ML estimates for possibly hypothetical materials (not simulated directly)

Calculations on a Be3Ta gate electrode on a-Al2O3 with ML-r2SCAN meta-GGA (remark: a learned potential made the glass) yield a work of adhesion W_ad for rigid separation of 2.8 J/m².
With ML-r2SCAN meta-GGA, we obtain for the (213) surface of HfFe4Co (P4/mmm) a WF of 4.1 eV.
Calculations on two-layer RhSe with ML-r²SCAN+rVV10 (remark: this method failed a lab check) yield an energy per unit area required to separate the layers of 0.54 J/m².
With ML-r²SCAN+U, we obtain for a neutral vacancy on the Br sublattice in Mo2O2BrCl5 (Pc) (Br-rich) an energy of formation of 1.6 eV.
With ML-r2SCAN meta-GGA, we obtain for BaSrCo4Si4 (Pmn2_1) a free-carrier plasma frequency of 2.5 eV.
Calculations on titanium silicon oxynitride glass (Si/(Ti+Si) = 0.49, N/(N+O) = 0.37) with ML-r2SCAN meta-GGA (remark: a learned potential made the glass) yield a formation energy E_f of -2.2 eV per atom.
Calculations on CrNi (P4/mmm) with ML-r²SCAN, quasi-harmonic to first order yield a mean linear thermal expansion coefficient at 300 K from r2SCAN of 12 ppm/°C.
With ML-r²SCAN+rVV10, we obtain for La0.47Al0.27P0.26O1.76 glass (remark: a learned potential made the glass) a ΔE_f of -3.4 eV per atom.
With ML-HSE06 hybrid DFT, we obtain for Er2(F2O4)3·6H2O (P-1) (remark: 4f levels left out) an estimated energy band gap of 4.7 eV.
Calculations on a dilute Si solute in Mo (Im-3m) with ML-r2SCAN meta-GGA yield a ΔH_sol (elemental solute reference) of -0.5 eV.
With ML-r²SCAN+rVV10, we obtain for C20H22O6 (C2) an incompressibility of 13 GPa.
With ML-r²SCAN+rVV10, we obtain for the CsNi3In5 (10-10) surface (P6/mmm) a WF of 3.1 eV.
With ML-r²SCAN+rVV10 with HSE06 band edges, we obtain for cubic ScSb(100) on top of tetragonal La2O2Te(101) (remark: this method failed a lab check) an n-type barrier height of 2.1 eV.
Calculations on a neutral vacancy on the Ga sublattice in PrCo2Ga (P2/m) (Ga-rich) with ML-r2SCAN meta-GGA yield an energy of formation of 2.0 eV.
Calculations on MgSnAs2 (I-42d) with ML-r²SCAN+rVV10 (remark: without LO-TO splitting) yield a highest-frequency Γ mode without LO–TO splitting of 293 cm^-1.
With ML-HSE06 hybrid DFT, we obtain for CoAlO3 (P2_1/c) a high-frequency dielectric constant of 4.8.
Calculations on K5Pr4Ge4O16Br (I-4) with ML-r2SCAN meta-GGA yield a shear modulus μ of 40 GPa.
With ML-r2SCAN meta-GGA, we obtain for a crystalline Ti3Zr gate electrode on a-HfO2, interfacial oxygen 4.5 nm⁻² (remark: a learned potential made the glass; this method failed a lab check) an EWF of 3.6 eV.
Calculations on the Rh11Ge6 (116) surface (P-4m2) with ML-r2SCAN meta-GGA yield a WF of 4.8 eV.
With ML-r²SCAN+rVV10, we obtain for Hf0.52Ta0.35Mg0.13O2.04 glass (remark: a learned potential made the glass) a Young modulus of 127 GPa.
With ML-r2SCAN meta-GGA, we obtain for Se0.51Hf0.39Sb0.1 glass (remark: a learned potential made the glass) a total dielectric constant (electronic + ionic) of 20.
Calculations on LiSm2Fe5Ir2Pd (P4/mmm) with ML-r2SCAN meta-GGA yield a shear modulus μ of 42 GPa.
Calculations on the SrPdPtIn2 (112) surface (P4/nmm) with ML-r2SCAN meta-GGA yield a WF of 3.7 eV.
Calculations on Hf0.5W0.35La0.15O2.27 glass with ML-r2SCAN meta-GGA (remark: a learned potential made the glass) yield a total dielectric constant (electronic + ionic) of 16.